Surrogate-model predictions for known or invented materials (not first-principles results):

Within ML-r2SCAN+D3, non-crystalline Ge28Se54Si18 (remark: a learned potential made the glass) is found to have a formation energy of -0.2 eV atom⁻¹. non-crystalline 86.4SiO2-10.2Ta2O5-3.4Sc2O3 (mol%) was studied in ML-r2SCAN (remark: a learned potential made the glass), where its formation energy equals -3.0 eV atom⁻¹. Within ML-r2SCAN, non-crystalline 80.4SiO2-13.8TiO2-5.8Al2O3 (mol%) (remark: a learned potential made the glass) is found to have a formation energy of -3.0 eV atom⁻¹. non-crystalline Sb16S51Te33 was studied in ML-r2SCAN+D3 (remark: a learned potential made the glass), where its formation energy equals 0.0 eV atom⁻¹. Within ML-r2SCAN+D3, non-crystalline Sb18Si27As16Se39 (remark: a learned potential made the glass) is found to have a formation energy of -0.1 eV atom⁻¹. Within ML-r2SCAN+D3, non-crystalline Sb21As6Te51S22 (remark: a learned potential made the glass) is found to have a formation energy of 0.0 eV atom⁻¹. Within ML-r2SCAN, non-crystalline Ge0.84Sc0.16O1.083N0.558 (remark: a learned potential made the glass) is found to have a formation energy of -1.7 eV atom⁻¹. Within ML-r2SCAN+D3, non-crystalline Si18As18Se64 (remark: a learned potential made the glass) is found to have a formation energy of -0.2 eV atom⁻¹. Within ML-r2SCAN+D3, non-crystalline Ge20Sb6Se74 (remark: a learned potential made the glass) is found to have a formation energy of -0.1 eV atom⁻¹. Within ML-r2SCAN+D3, amorphous Si21Sb12As8S35Te24 (remark: a learned potential made the glass) is found to have a formation energy of -0.3 eV atom⁻¹. Within ML-r2SCAN+D3, non-crystalline Ge9Si14As13Te56S8 (remark: a learned potential made the glass) is found to have a formation energy of 0.0 eV atom⁻¹. non-crystalline 57.5Al2O3-21.7MgO-9.2Ta2O5-11.7SiO2 (mol%) was studied in ML-r2SCAN (remark: a learned potential made the glass), where its formation energy equals -3.1 eV atom⁻¹.